Estimates, from a fitted model

# ML-estimated room-temperature thermal conductivity [W/m·K]; ML-estimated linear thermal expansion coefficient [10⁻⁶/K]; ML-estimated Debye temperature [K]; ML-estimated Young's modulus [gigapascals]; ML-estimated heat of formation [eV/atom]
MnSrSi2O6: 2.93 10.5 505 128 -3.07
K2ScZnB3O8: 2.30 12.5 467 96 -2.74
PdFeSb2: 12.2 13.8 273 131 -0.27
HoFeSb: 3.96 12.1 260 112 -0.70
Na3EuBr3Cl2: 0.99 29.3 200 29.3 -2.15
Li0.65Ag0.35InSe2: 1.29 9.5 203 39.9 -0.78
Ca2MnO10: 2.50 18.7 341 48.4 -1.49
SnPdTi: 7.9 10.1 338 137 -0.66
WRhGa: 15.3 7.8 318 225 -0.31
Al2Si2O7: 9.7 3.8 805 234 -3.27
Nd2Yb2Na2Ge2Se11: 0.84 13.9 204 52 -1.45
Fe4TmSb12: 1.46 13.2 302 134 -0.20
AlGe2HO6: 5.4 5.8 509 128 -2.21
Cd0.86Be0.14Te: 1.67 6.4 167 41.8 -0.49
FeAl2: 9.2 13.5 596 213 -0.30
Y0.47Ga0.53CuS2: 1.31 9.9 307 78 -1.12